compound	symmetry	method	birefringence at 589 nm
BiGa$_2$S$_4$	No. 8	ML-r2SCAN shifted to the HSE06 gap + SOC	0.168
Al$_6$MgO$_{15}$P$_2$	No. 115	ML-r2SCAN shifted to the HSE06 gap	0.0085
Mg5Zn6Sn4Hg5Se20	C2/c	ML-r2SCAN+rVV10 shifted to the HSE06 gap	0.31
triclinic Sc₂NaI₆	P1̄, no. 2	ML-r2SCAN+rVV10 shifted to the HSE06 gap	0.66
Cl$_2$EuMo$_2$O$_8$Pr	No. 1	ML-r2SCAN shifted to the HSE06 gap	0.126
Cd$_2$Cl$_7$CsKRb	No. 11	ML-r2SCAN+rVV10 shifted to the HSE06 gap	0.0174
Cl$_4$CuH$_{14}$NOSTe$_{11}$	No. 2	ML-r2SCAN+rVV10 shifted to the HSE06 gap	0.96
Br$_{15}$Cl$_5$Pb$_7$Rb$_6$	No. 164	ML-r2SCAN+rVV10 shifted to the HSE06 gap	0.028
F$_6$Rh$_2$Zr	No. 12	ML-r2SCAN+rVV10 shifted to the HSE06 gap	1.21
K3GaP2S8	P212121	ML-r2SCAN+rVV10 shifted to the HSE06 gap	0.081
F$_9$Ga$_3$HgPt	No. 122	ML-r2SCAN shifted to the HSE06 gap	0.046
La$_2$Rb$_4$S$_{17}$Sc$_2$Tl$_6$	No. 81	ML-r2SCAN shifted to the HSE06 gap + SOC	0.152
thallous molybdate	No. 164	ML-r2SCAN shifted to the HSE06 gap	0.028
HgMoTe$_2$	No. 173	ML-r2SCAN shifted to the HSE06 gap + SOC	0.44
H$_{12}$La$_{12}$N$_2$Na$_2$O$_{10}$	No. 2	ML-r2SCAN+rVV10 shifted to the HSE06 gap	0.049
trigonal NpCoCaO₆	P3̄1c, no. 163	ML-r2SCAN+U shifted to the HSE06 gap	0.34
AgHfI$_6$Na	No. 163	ML-r2SCAN+rVV10 shifted to the HSE06 gap	0.031
Cl$_6$LiSrY	No. 163	ML-r2SCAN+rVV10 shifted to the HSE06 gap	0.0106
Al$_4$NiO$_8$V	No. 160	ML-r2SCAN+U shifted to the HSE06 gap	0.061
Al$_2$BC$_3$N$_7$	No. 12	ML-r2SCAN shifted to the HSE06 gap	0.74
AcN$_4$NbSr$_2$	No. 31	ML-r2SCAN shifted to the HSE06 gap	0.078
triclinic C₁₁H₁₀MoPO₄Pt	No. 2	ML-r2SCAN+rVV10 shifted to the HSE06 gap	0.25
Fe$_2$K$_2$S$_6$Ti	No. 12	ML-r2SCAN shifted to the HSE06 gap	1.25
Mn3W(PO4)6	R3	ML-r2SCAN+U shifted to the HSE06 gap	0.0214